Estimates, from a fitted model

Columns: ML-estimated highest phonon frequency [cm⁻¹]; ML-estimated average volume per atom [Å³]; ML-estimated elastic modulus E [gigapascals]; ML-estimated fusion temperature [K]
Fddd Sb2GeO5: 838 15.27 69 1048
Rb2H4Zn: 1535 19.29 23.5 609
LiB: 1002 10.33 126 1429
KLaH2Ru2SO9: 1913 12.01 81 1117
Co0.89Fe0.11O: 509 9.81 170 1730
AlH4Rb: 1845 17.65 15.4 504
CdPd2Cl: 219 17.87 63 1045
K2SnF6: 576 15.23 34.3 979
P-6m2 CuB2Au: 862 10.85 165 1247
Mg2CdHgO4: 649 12.53 105 1680
Ba0.06Ca1.94ZnSO6: 1139 12.50 99 1493
CdFCl: 331 17.98 52 1025
Nb4Pt3Lu16: 197 24.9 80 1480
PH4F: 2636 11.80 12.6 233
Hf4Re2O: 437 16.94 229 2449
NaP(SiO3)2: 1243 12.41 85 1050
Co2O: 467 10.38 121 1550
Hf0.44Zr0.56SiO4: 1028 10.93 278 2209
La6AlN3O6: 697 15.91 155 1954
Bi2MgSnTe6: 192 31.8 44.4 896
Ag2FeS4Si: 507 20.5 55 1200
N2PtC2: 2688 16.90 32.6 654
KNbSi3O9: 1153 14.20 109 1574
Fm-3m Sr0.75Ca0.25F2: 350 15.53 91 1601
P21/c Bi1.84Fe0.16O3: 636 15.98 77 1135
LuMnSe3: 221 23.6 62 1505
Te2Bi: 142 33.7 43.5 845
CoAl2Se4: 397 23.0 58 1493
Sr4Zn4GeO10: 713 13.87 121 1770
CsTb2CSN3: 1849 19.80 66 1600
Ta3Mn4O12: 825 11.67 166 1819
GaAs0.88P0.12: 344 22.3 114 1402